Q: What does ML-r2SCAN+rVV10 give for Y2Rh3AuHg2 in P-4m2, No. 115?
A: The enthalpy of formation is -0.6 eV per atom.

Task: estimate the ML-DFT (r2SCAN) result for Nd10S19 in P42/n, No. 86.
Answer: enthalpy of formation -2.1 eV per atom

Task: estimate the ML-DFT (r2SCAN) result for Ba9Sr8Mg9Si3Pd in Fmmm, No. 69.
Answer: enthalpy of formation -0.2 eV per atom

Q: What does ML-DFT (r2SCAN) give for NiZr2Se4 in Cm, No. 8?
A: The enthalpy of formation is -1.3 eV per atom.